Surrogate-model predictions

| Compound | Symmetry | Case | Method | Remark | Result |
|---|---|---|---|---|---|
| wurtzite ZnO | - | Ca occupying one Zn site next to the S-on-O substitution | ML-predicted HSE06 | shallow levels aren't counted | ε(+3/+2) referenced to the valence band edge 0.06 eV |
| molybdenite (MoS2) | P63/mmc | nearest-neighbor pair of Lu replacing a Mo atom and As at a S site | ML-HSE06 | shallow levels aren't counted | location of ε(+1/0) above the valence band edge 0.1 eV |
| monoclinic HfO2 | P21/c | Li_i defect in the first coordination shell of a vacancy on the O sublattice | estimated HSE06 | shallow levels aren't counted | 0/-1 thermodynamic level (from VBM) 5.16 eV |
| beta-Si3N4 | P63/m | first-neighbour pair formed by substitutional Sr on the Si site and the Zn_Si substitutional defect | ML-HSE06 | shallow levels aren't counted | ε(-3/-4) above the valence band maximum 3.46 eV |
| HfSiO4 | I41/amd | first-neighbour pair formed by Re substituting for Si and one Na atom in place of a host Si atom | ML-predicted HSE06 | shallow levels aren't counted | +4/+3 ionization level above the VBM 0.14 eV |
| zinc-blende GaAs | F-43m | Be on Ga's site next to interstitial Ni | ML-HSE06 | shallow levels aren't counted | transition level for 0/-1 relative to the VBM 0.55 eV |
| θ-Al2O3 | - | nearest-neighbor pair of a Na_i interstitial and interstitial F | surrogate HSE06 | shallow levels aren't counted | ε(+1/0) − E_V 0.89 eV |
| c-In2O3 | - | single Li atom replacing In with a vacancy left by a missing In atom as its nearest neighbour | ML-predicted HSE06 | shallow levels aren't counted | transition level above valence band (+1/0) 0.87 eV |